A fitted model's guesses (not calculations)

Y$_2$PdPt$_2$ (#38)
functional: ML-r2SCAN
interband imaginary permittivity ε″ at 0.75 eV: 37

Y$_4$PdSe$_2$S (#10)
functional: ML-r2SCAN+rVV10
reflectivity at the dip wavelength: 23 %

Y2Ag2Sn (P4/mbm)
functional: ML-r2SCAN
localized surface plasmon resonance quality factor −ε$_1$/ε$_2$ at 633 nm: 0.1

hexagonal Mo$_2$GaC(0001) on top of hexagonal Ru(10$\bar{1}$0)
functional: ML-r2SCAN+rVV10
ΔΦ (Mo$_2$GaC relative to Ru): -0.2 eV

La$_3$HfN$_4$ (#12)
functional: ML-r2SCAN
cohesive energy E$_c$: 6.3 eV/atom

Sr$_2$Au$_4$In$_3$Ga (#22)
functional: ML-r2SCAN
localized surface plasmon resonance quality factor −ε$_1$/ε$_2$ at 633 nm: 0.9

Hf$_2$Y$_4$Ga$_2$N (#139)
functional: ML-r2SCAN
universal elastic anisotropy index: 0.4

Fe$_2$ScAl (#225)
functional: ML-r2SCAN
position of the lowest plasmon resonance: 15 eV